At the ML-r²SCAN+rVV10 level, a (001)-oriented Pd3K5CsSe6 surface (space group No. 1) (from the bulk band edges) shows an ionisation energy of 2.95 eV.